Formula, Symmetry, Case, Theory, Result
ordered YIn0.5Ga4.5, "P4/mmm, no. 123", -, ML-r2SCAN, localised surface plasmon Q factor (−ε_1/ε_2) for 633 nm light 0.9
B3 La5 O1, "I4/mcm, no. 140", -, ML-r2SCAN, elastic constant C66 29 GPa
Lu1 O4 P1, "I4_1/amd, no. 141", -, ML-r2SCAN, conduction-band effective mass parallel to the ab plane 0.5 m₀
As2 Mg1 Ti2 Zr1, "P-3m1, no. 164", -, ML-r2SCAN+rVV10, V/N 18 A^3/atom
Cu1 Sc1, "Cmcm, no. 63", -, ML-r2SCAN, smallest intraband plasma frequency 3.2 eV
Mn1 Sb1 Se1, "P2_1/c, no. 14", -, ML-r2SCAN, saturation magnetization 0.69 T
Cr7 Nd8 O24 Y1, "P-1, no. 2", -, ML-r2SCAN+U, calculated density 6.9 g/cc
Ir2 Mn1 Zr3, "Cmmm, no. 65", -, ML-r2SCAN, R(550 nm) 54 %
cubic NaCl (110) on cubic LiF (100), -, -, ML-r2SCAN+rVV10 with HSE06 band edges, conduction band offset ΔE_c (positive if lower in LiF) -2.8 eV
La2 O5 Si1, "C2/c, no. 15", evaluated at temperature T = 300 K, ML-r2SCAN, thermal diffusivity α (lattice only) 0.9 mm²/s
Ag5 Fe14 La1 Pd14, "C2, no. 5", -, ML-r2SCAN, calculated density 10 g/cc
Cd1 La2 Pt3, "Fmmm, no. 69", -, ML-r2SCAN, σ_abs/V for a small spherical nanoparticle in water at λ = 700–1350 nm 7.6 μm²/μm³